Values estimated by a neural network for real and hypothetical materials (not calculations)

When the a-SiO$_{2}$/vanadium oxide/a-HfO$_{2}$ heterostructure with an interlayer cation sheet density of 10.9×10¹⁴ cm⁻² is calculated with ML-DFT (r2SCAN) (remark: a learned potential made the glass; this method failed a lab check; the HfO2 is largely crystalline), the ΔV$_{th}$ is -0.233 V.
We ran ML-DFT (r2SCAN) on the (101) facet of FeSi (C2/m) and found that its surface formation energy is 1.91 J/m^2.
We ran ML-HSE06+SOC on the In$_{0.4375}$Al$_{0.3125}$Ga$_{0.25}$As/Al$_{0.3125}$In$_{0.6875}$As heterojunction grown on InAs$_{0.4375}$P$_{0.5625}$(001) (remark: this method failed a lab check) and found that its conduction band step from In$_{0.4375}$Al$_{0.3125}$Ga$_{0.25}$As to In$_{0.6875}$Al$_{0.3125}$As is -0.03 eV.
We ran ML-DFT (r2SCAN) on the (10-1) facet of Ca$_{2}$N$_{2}$S (C2/c) and found that its IP is 3.34 eV.
When amorphous Lu$_{0.77}$Ge$_{0.23}$O$_{1.615}$ is calculated with ML-DFT (r2SCAN) (remark: a learned potential made the glass), the static dielectric constant is 13.9.
We ran ML-DFT (r2SCAN) on MnRh$_{3}$Ga$_{4}$ (P4/mmm) and found that its Drude plasma energy ħΩ_p is 4.18 eV.
When Ga$_{3}$SiH$_{28}$C$_{35}$N$_{7}$ (P3m1) is calculated with ML-DFT (r2SCAN), the electronic dielectric constant is 3.22.
When VMoPd$_{3}$ (C2/m) is calculated with ML-DFT (r2SCAN), the intrinsic resistivity at 300 K is 60 μΩ cm.
We ran ML-hybrid DFT (HSE06) on amorphous Ge33S28Te26Se13 (remark: a learned potential made the glass) and found that its predicted band gap E$_{g}$ excluding band-tail states is 1.82 eV.
We ran ML-DFT (r2SCAN) on the Fe$_{3}$Cu/HfSiO$_{4}$ interface (remark: a learned potential made the glass) and found that its W$_{sep}$ (unrelaxed) is 1.04 J/m^2.
We ran ML-r²SCAN+rVV10 on C2/m Ni3Sn4(001) on Pm-3m NdB6(111) (remark: this method failed a lab check) and found that its work per unit area to separate the interface into two free surfaces is 1.57 J/m^2.
We ran ML-r²SCAN, quasi-harmonic to first order on Sc$_{4}$Fe$_{2}$SiGe$_{3}$ (P3) and found that its r2SCAN-calculated average linear thermal expansivity at T = 300 K is 11.2 ×10⁻⁶ K⁻¹.